Approximate values from a learned model for known or invented materials (not calculations):

We ran ML-r²SCAN on Li2CuPSe4 [I-4] (remark: without LO-TO splitting) and found that its highest-frequency Γ mode without LO–TO splitting is 418 cm^-1.